Machine-learning estimates, not calculations

With surrogate HSE06, we obtain for B on Hf's site next to a vacancy of Zr in HfZrO4 (Pc) (an ordered alloy) (remark: shallow levels aren't counted) a -3/-5 level below the conduction band minimum of 3.41 eV.
With ML-predicted HSE06, we obtain for interstitial N next to interstitial vanadium (V, which isn't a vacancy) in diamond cubic Si (Fd-3m) (remark: shallow levels aren't counted) a (0/+) level's depth below the conduction band minimum of 0.44 eV.